Predictions of a model fitted to DFT for materials that may not exist (not calculations)

Crystal, Space group, Case, Method, Remark, Result
amorphous 65.4HfO₂·28.2Ta₂O₅·6.4GeO₂, -, -, ML-r²SCAN+rVV10, a learned potential made the glass, ρ 8.39 g/cm^3
CdCu₆As₄, #187, -, ML-r2SCAN, -, ΔHf 0.06 eV atom⁻¹
K (110) [Im3̄m] covered by Ag (100) [Fm3̄m], -, -, ML-r²SCAN+rVV10, this method failed a lab check, work of separation per unit area 0.90 J/m^2
KLi₂SbS₄, #121, -, ML-PBEsol, -, G 12.5 GPa
2L-GaSnTe, -, -, ML-r²SCAN+rVV10, this method failed a lab check, separation energy per unit area 0.243 J/m^2
Eu₂Mg₃In₁₁Pt₅, #156, (011̄2) surface, ML-r2SCAN, -, surface formation energy 0.89 J/m^2
InAs0.25P0.75/Al0.0625Ga0.9375As0.4375Sb0.5625 on InP(001), -, -, ML-HSE06 with spin–orbit coupling, this method failed a lab check, VBO (InAs₀.₂₅P₀.₇₅ relative to Al₀.₀₆₂₅Ga₀.₉₃₇₅As₀.₄₃₇₅Sb₀.₅₆₂₅) -0.69 eV
RbMn₂OF₄, #63, -, ML-r²SCAN+U, -, estimated VBM–CBM gap 0.36 eV
InN–In₀.₈₁₂₅Ga₀.₁₈₇₅As₀.₃₇₅Sb₀.₆₂₅ heterointerface on a (001) InAs substrate, -, -, ML-HSE06 with spin–orbit coupling, this method failed a lab check, VBO (InN relative to In₀.₈₁₂₅Ga₀.₁₈₇₅As₀.₃₇₅Sb₀.₆₂₅) -0.72 eV
Ba2VScO6, Fm-3m, -, ML-r²SCAN+U and HSE06, -, static k value 99
CaTm2Te4, P2/m, -, ML-r²SCAN+rVV10, -, K0 37.4 GPa
ZnS (110)–YNi interface, -, -, ML-r2SCAN, -, interface energy per unit area -1.91 J/m^2
a-As₅₀Se₃₀S₂₀, -, -, ML-r²SCAN+D3, a learned potential made the glass, estimated bandgap energy with band tails omitted 1.72 eV
SrNiSi, #51, "interchange of one Ni atom and one Si atom, charge: 0", ML-r2SCAN, -, formation energy of a pair of neighbouring anti-site defects 2.07 eV
InB7O12, P-1, -, ML-r²SCANh, without LO-TO splitting, highest Γ-point phonon frequency 1601 cm⁻¹
Co3Hf on amorphous SiO2, -, -, ML-r2SCAN, a learned potential made the glass, work of separation W_sep without relaxation 1.82 J/m^2
Y₃BiO₆, #148, Zr-for-Y substitution, "an ML model of the study of a defect (r²SCAN, against HSE06's band edges)", further charges may be stable, defect formation energy at mid-gap under the most favorable growth conditions 1.30 eV
a-Ga₃₀Ge₂₄Se₄₆, -, -, ML-r²SCAN with HSE06's shift, a learned potential made the glass; this method failed a lab check, estimated Tauc gap 1.05 eV
ZnₓCd₁₋ₓSe (x = 0.0625)–ZnₓMg₁₋ₓSe (x = 0.1875) heterointerface on a (001) Zn₀.₂₅Cd₀.₇₅Se substrate, -, -, ML-HSE06 with spin–orbit coupling, this method failed a lab check, VBO (Zn₀.₀₆₂₅Cd₀.₉₃₇₅Se relative to Zn₀.₁₈₇₅Mg₀.₈₁₂₅Se) 0.63 eV
LaGa₂₈Al₃O₄₈, #1, Ga monovacancy, ML-r²SCAN with HSE06 band edges, further charges may be stable, (0/−1) defect level above the top of the valence band 1.54 eV
CaHfAl₃Fe₆Ag, #146, -, ML-r2SCAN, -, G 56 GPa
CsAl(CO₃)₂, #148, (101̄0) surface, ML-r2SCAN, -, ionization potential 6.36 eV
HfO₂/BaMg interface, -, -, ML-r2SCAN, a learned potential made the glass; this method failed a lab check, "effective gate work function φm,eff 3.22 eV"
In0.1875Al0.25Ga0.5625As0.375P0.625/ZnSe on InP(001), -, -, ML-HSE06 with spin–orbit coupling, this method failed a lab check, VBO (In₀.₁₈₇₅Al₀.₂₅Ga₀.₅₆₂₅As₀.₃₇₅P₀.₆₂₅ relative to ZnSe) 0.54 eV
YLuScAlO₆, #88, -, ML-HSE06, -, electronic dielectric constant 3.80
ZnO (0001̄)–MgEr interface, -, -, ML-r2SCAN, -, interface energy per unit area -7.10 J/m^2
a-Ge₀.₆₇Al₀.₁₈Ti₀.₁₅O₁.₅₈₆N₀.₂₁₆, -, -, ML-r²SCAN+rVV10, a learned potential made the glass, ρ 3.93 g/cm^3
chromium (Cr), #229, dilute-limit As incorporation, ML-r2SCAN, -, solution energy referenced to the solute's elemental chemical potential 0.46 eV
InGa₄GeO₈, #12, -, ML-HSE06, -, ΔHf -1.67 eV atom⁻¹
CdAl₂SiP₄, #121, -, ML-r2SCAN, -, mean linear CTE at 300 K 4.3 ppm/°C
Ca₂TmInSe₅, #36, (150) surface, ML-r²SCAN+rVV10, 4f levels left out, ionization potential 5.44 eV
Rh(111) on TaSi2(11−21) (C40 structure), -, -, ML-r²SCAN+rVV10, this method failed a lab check, interface separation energy 5.09 J/m^2